Surrogate-model predictions

We ran ML-estimated r2SCAN+rVV10 on V₃Si(111)/AcH₂(111) and found that its interfacial work of separation is 2.04 J m⁻². When Ni₃Si(100)/Ti(0001) is calculated with ML-estimated r2SCAN+rVV10, the interfacial work of separation is 5.77 J m⁻². We ran ML-estimated r2SCAN+rVV10 on Pnma Co2Si(100) on P-3m1 Hf2N2S(01-11) (remark: this method failed a lab check: work of separation) and found that its interfacial work of separation is 2.49 J m⁻². When Y₃TaO₇(100)/Sc₄C₃(110) is calculated with ML-estimated r2SCAN+rVV10, the interfacial work of separation is 2.81 J m⁻². When Os(0001)/Si(111) is calculated with ML-estimated r2SCAN+rVV10 (remark: this method failed a lab check: work of separation), the interfacial work of separation is 4.06 J m⁻². We ran ML-estimated r2SCAN+rVV10 on ThTe(110)/NdRhO₃(100) (remark: this method failed a lab check: work of separation) and found that its interfacial work of separation is 4.02 J m⁻². We ran ML-estimated r2SCAN+rVV10 on Sn(100) on Pd-ended PdCoO2(0001) (delafossite structure) (remark: this method has passed no lab check, and failed one on pairs that react) and found that its interfacial work of separation is 3.87 J m⁻². When GaP(111)A/CdCl₂(0001) is calculated with ML-estimated r2SCAN+rVV10, the interfacial work of separation is 0.36 J m⁻². When Ti₅Se₄(100)/Sm₂O₂S(0001) is calculated with ML-estimated r2SCAN+rVV10 (remark: this method failed a lab check: work of separation), the interfacial work of separation is 0.78 J m⁻². When TiAlN₂(001) [rock salt (100)]/Ti₄O₅(001) is calculated with ML-estimated r2SCAN+rVV10, the interfacial work of separation is 1.93 J m⁻². We ran ML-estimated r2SCAN+rVV10 on Cu₃Au(100)/Si₃Ge(112) [diamond structure (110)] (remark: this method failed a lab check: work of separation) and found that its interfacial work of separation is 2.78 J m⁻². When Ti₂AlN(0001)/NaTmS₂(0001) is calculated with ML-estimated r2SCAN+rVV10 (remark: this method failed a lab check: work of separation), the interfacial work of separation is 1.39 J m⁻². We ran ML-estimated r2SCAN+rVV10 on Fe₃O₄(100)/Ba₂BiSbO₆(112̄0) (remark: this method failed a lab check: work of separation) and found that its interfacial work of separation is 1.31 J m⁻². When Mg₄Ta₂O₉(0001)/TeO₃(0001) is calculated with ML-estimated r2SCAN+rVV10, the interfacial work of separation is 1.88 J m⁻². We ran ML-estimated r2SCAN+rVV10 on InF₃(0001)/ThO₂(111) and found that its interfacial work of separation is 1.11 J m⁻². When I4/mmm SrGa4(112) on Pa-3 RuTe2(100) is calculated with ML-estimated r2SCAN+rVV10 (remark: this method failed a lab check: work of separation), the interfacial work of separation is 1.44 J m⁻². When Ni₃S₂(101̄1)/SrHg(110) is calculated with ML-estimated r2SCAN+rVV10, the interfacial work of separation is 1.63 J m⁻². When Fm-3m Au(111) on Ibam SiSe2(110) is calculated with ML-estimated r2SCAN+rVV10 (remark: this method failed a lab check: work of separation), the interfacial work of separation is 0.36 J m⁻². When Tm(0001)/Nb(110) is calculated with ML-estimated r2SCAN+rVV10, the interfacial work of separation is 3.25 J m⁻². We ran ML-estimated r2SCAN+rVV10 on NbIr(100)/PbF₄(001) (remark: this method failed a lab check: work of separation) and found that its interfacial work of separation is 6.58 J m⁻². We ran ML-estimated r2SCAN+rVV10 on TmNiSb(110)/SnO₂(110) and found that its interfacial work of separation is 1.88 J m⁻². We ran ML-estimated r2SCAN+rVV10 on NbTe₄(100)/Rh(110) and found that its interfacial work of separation is 2.4 J m⁻². When NaLuS₂(0001)/Si(111) is calculated with ML-estimated r2SCAN+rVV10, the interfacial work of separation is 0.59 J m⁻². We ran ML-estimated r2SCAN+rVV10 on V₃B₄(112)/TiSi₂(001) (Fddd) and found that its interfacial work of separation is 3.89 J m⁻². We ran ML-estimated r2SCAN+rVV10 on TbAs(100)/Na₃OCl(100) (remark: this method failed a lab check: work of separation) and found that its interfacial work of separation is 1.15 J m⁻². We ran ML-estimated r2SCAN+rVV10 on P4/mmm K2PtCl4(201) on P212121 BaSiO3(001) and found that its interfacial work of separation is 0.32 J m⁻². When P6/mmm YSi2(10-11) on Pm-3m ScPt3(110) is calculated with ML-estimated r2SCAN+rVV10, the interfacial work of separation is 4.1 J m⁻². We ran ML-estimated r2SCAN+rVV10 on FeNi(100)/RbDyO₂(0001) (remark: this method failed a lab check: work of separation) and found that its interfacial work of separation is 0.41 J m⁻². We ran ML-estimated r2SCAN+rVV10 on BaMoO₃(100)/CuAl₂(110) and found that its interfacial work of separation is 2.24 J m⁻². We ran ML-estimated r2SCAN+rVV10 on fcc Co(111)/ScRh₃(100) and found that its interfacial work of separation is 4.19 J m⁻². When I4/mmm Bi2O2Se(103) on P42/mnm MnF2(100) is calculated with ML-estimated r2SCAN+rVV10, the interfacial work of separation is 0.55 J m⁻². When Sn(110)/Li₂S(110) is calculated with ML-estimated r2SCAN+rVV10 (remark: this method failed a lab check: work of separation), the interfacial work of separation is 0.45 J m⁻².